Learned estimates of DFT results for known or invented materials (not calculations):

When the (110) surface of UPd3S4 (space group Pm-3n) is calculated with ML-RPBE, the adsorption energy of CO by RPBE is -0.87 eV.
When the Ge impurity in Co at T = 800 K is calculated with ML-DFT-r2SCAN, the free energy of segregation to grain boundaries is -0.32 eV.
When Mn in Al at 400 K is calculated with ML-DFT-r2SCAN, the free energy of segregation to grain boundaries is -0.10 eV.
We ran ML-r²SCAN+rVV10 with HSE06 band edges on single-layer InSe supported on TiSe₂ (remark: this method failed a lab check) and found that its electron barrier is 1.34 eV.
We ran ML-HSE06 + spin-orbit coupling on Al0.3125Ga0.6875As0.0625P0.9375/AlAs0.375P0.625 on GaAs0.875Sb0.125(001) (remark: this method failed a lab check) and found that its electron barrier from the first layer into the second is -0.13 eV.
When dilute-limit Mg incorporation in Ta (space group Im3̄m) is calculated with ML-DFT-r2SCAN, the heat of solution from its element is 1.17 eV.
When a neutral Ga vacancy in Ga4Te3B2 (space group C2/m) (Ga-rich) is calculated with ML-r²SCAN+rVV10, the formation energy is 1.05 eV.
When LaYIn₄S₈ (space group Pmmm) is calculated with ML-DFT-r2SCAN, the plasma frequency is 2.85 eV.
When Ni2V2O7 (space group P-1) is calculated with ML-r²SCAN+rVV10, the bulk modulus is 127 GPa.
When cation-ordered rock-salt Li₃NbO₄(100)/sodalite-type Ca₄Al₆O₁₃(100) is calculated with ML-r²SCAN+rVV10 with HSE06 band edges, the valence offset (film less substrate) is -0.08 eV.
We ran ML-DFT-PBEsol on the (211) surface of ordered CsHg₀.₅Mg₀.₅F₃ (space group Fm3̄m) and found that its surface energy is 0.37 J/m2.
When the interface of AgNbO₃ with SrSn₀.₂₅Ti₀.₇₅O₃ on SrHfO₃(001) is calculated with an ML model of a dielectric-dependent hybrid + spin-orbit coupling (remark: this method failed a lab check), the electron barrier from the first layer into the second is 0.64 eV.
When SrY₂CoO₅ (space group Pnma) is calculated with ML-DFT-HSE06, the predicted band gap is 3.81 eV.
We ran ML-r²SCAN and PBEsol+U on BiIn2IrO8 (space group Cmmm) and found that its static dielectric constant is 21.3.
We ran ML-DFT-r2SCAN on ordered MgSn₀.₅Ge₀.₅As₂ (space group I4̄) and found that its electronic permittivity by r2SCAN is 9.8.
When the interface of Si with Hg₀.₂₅Zn₀.₃₇₅Mg₀.₃₇₅S on Ge(110) is calculated with ML-HSE06 + spin-orbit coupling (remark: this method failed a lab check), the hole barrier from the first layer into the second is 1.47 eV.